Values estimated by a neural network.

[ML-HSE06, on the structure from r2SCAN+U] K3CaFe2(PO4)3 in P-1: clamped-ion dielectric permittivity ε(∞) = 2.66
[ML-HSE06] Ho6Mn2Zn8Se3S16 in P-1: clamped-ion dielectric permittivity ε(∞) = 5.88
[ML-r2SCAN and r2SCAN+rVV10] Rb2LuHfScS6 in I4mm: clamped-ion dielectric permittivity ε(∞) = 5.24
[ML-r2SCAN+rVV10 and HSE06] C2H5AgN2O5 (glycine silver nitrate) in P21: clamped-ion dielectric permittivity ε(∞) = 2.76
[ML-r²SCAN] Sr2MoRe2O12 in P21: electronic contribution to the dielectric constant from r2SCAN = 2.98
[ML-r²SCAN] MnZn2Ga2P4 in I-42m: electronic contribution to the dielectric constant from r2SCAN = 10.5
[ML-HSE06] FeAlSi4O11 in P1: clamped-ion dielectric permittivity ε(∞) = 2.40
[ML-PBE0] BaTi4N6 in Cmcm: clamped-ion dielectric permittivity ε(∞) = 10.3
[ML-r²SCAN] Th2AlGaTe8S3 in P21/m: electronic contribution to the dielectric constant from r2SCAN = 9.0
[ML-r²SCAN] CdZr2TeO8 in P21: clamped-ion dielectric permittivity ε(∞) = 4.31
[ML-HSE06] Ca3CoYS6 in R-3c: clamped-ion dielectric permittivity ε(∞) = 6.15
[ML-HSE06] ZnCd3S4 in P-43m: clamped-ion dielectric permittivity ε(∞) = 5.19
[ML-r2SCAN and r2SCAN+rVV10] SrSe3 in P21/m: clamped-ion dielectric permittivity ε(∞) = 7.81
[ML-r2SCANh] BaAl2As2O in P63mc: clamped-ion dielectric permittivity ε(∞) = 6.47
[ML-r²SCAN] SrCaMo2Pd2O12 in P63/mmc: clamped-ion dielectric permittivity ε(∞) = 5.31
[ML-r2SCAN and r2SCAN+rVV10] Al(OH)2I·2H2O in C2/c: clamped-ion dielectric permittivity ε(∞) = 2.60